| Crystal | Symmetry | Functional | Specific heat c_v at 298 K [J/g·K] |
|---|---|---|---|
| YCo₃Si₂ | P6/mmm | ML-r2SCAN | 0.405 |
| Ba₃Cr₂O₅Te | P4/mmm | ML-r2SCAN | 0.326 |
| NaCrV₄O₁₂ | P1̄ | ML-r2SCAN+U | 0.686 |
| Cu₃Rh₂S₁₈F₁₆ | C2/c | ML-r2SCAN+rVV10 | 0.616 |
| AlCu2Ni7Pd4 | P213 | ML-r2SCAN | 0.327 |
| C2H10Li2N2O8Se2 | C2/c | ML-r2SCAN+rVV10 | 0.840 |
| Cd₂ScNbO₆ | R3 | ML-r2SCAN | 0.436 |
| MoPd₃ | Pmmm | ML-r2SCAN | 0.230 |
| Ta₄Co₈Sn₂Se₁₆S | Cm | ML-r2SCAN | 0.265 |
| zirconium selenite (Zr(SeO₃)₂) | P2₁ | ML-r2SCAN | 0.487 |
| RbCuS4 | P212121 | ML-r2SCAN+rVV10 | 0.494 |
| AgV(LuO₄)F | P1̄ | ML-r2SCAN+U | 0.385 |
| Gd3Ga5O12 | P1 | ML-r2SCAN | 0.381 |
| LiSrGaN₂ | P2₁/c | ML-r2SCAN | 0.515 |
| Sr₂YLi₅S₆ | C2/m | ML-r2SCAN | 0.645 |
| Cu₂Cr₃GeS₈ | Pmna | ML-r2SCAN | 0.505 |